Predictions of a model fitted to DFT for real and hypothetical materials (not simulated directly).

C4H12CoO9 in Cc was studied in ML-r2SCAN+U+rVV10 and HSE06, where its birefringence δ equals 0.105. ordered Sr₀.₅Ba₀.₅Ta₂Si₄O₁₄ in P1 was studied in ML-r²SCAN, where its Young modulus equals 126 GPa. Within ML-r2SCAN with HSE06 band edges, C incorporated on the O sublattice in Cs1 O12 Se2 Ta3 in P-3m1 (at the chemical potential limit most favorable to the defect) (remark: further charges may be stable) is found to have an E_f(q = +2, EF = E_VBM) of 0.64 eV. Ho1 O4 Ta1 in P2/c was studied in ML-r²SCAN, where its 11 component of the elastic stiffness tensor in Voigt notation equals 283 GPa. Within ML-r²SCAN, ZrMnAs in P-62m is found to have a L* of 75.6. amorphous Ge₇Te₁₂S₈₁ was studied in ML-r2SCAN+rVV10 (remark: a learned potential made the glass), where its average coordination number Z equals 2.2. the InAs/In₀.₂₅Al₀.₇₅As₀.₃₁₂₅Sb₀.₆₈₇₅ interface, pseudomorphic on GaSb(110) was studied in ML-HSE06+SOC, where its predicted band gap Eg of the second layer equals 1.39 eV. Within ML-r²SCAN, W3S2GeFe3 in C2 is found to have an absorptive part of the interband relative permittivity at 1 eV of 26.9. Within ML-r²SCAN, Al1 Ge2 Si3 Y6 in Cmcm is found to have a solar energy absorption of an opaque layer of 51.6 %. Al1 Ti2 V1 in Cmcm was studied in ML-r²SCAN, where its DOS at EF with SOC equals 0.533 per eV per atom. Within ML-HSE06, O6 Pa2 Zn1 in P-3m1 is found to have a density of 9.2 g/cm3. Within ML-r²SCAN, Ba1 Ca2 Sm3 in C2/m is found to have a compressional wave velocity of 2.68 km/s. Cu₃Au (111) deposited on Y₂Si₂O₇ (110) was studied in ML-r2SCAN+rVV10 (remark: this method failed a lab check), where its wetting angle θ equals 119 degrees. Bi1 Fe1 Hf2 Sb1 Ti1 in I4/mmm was studied in ML-r²SCAN, where its predicted band gap with SOC equals 0.00 eV. Ga3 Rh2 Sr2 in C2/m was studied in ML-r²SCAN, where its transverse sound velocity equals 2.27 km/s. La2 Rh3 Sc4 Zn1 in P-4m2 was studied in ML-r²SCAN, where its reflectance at 633 nm equals 49.7 %.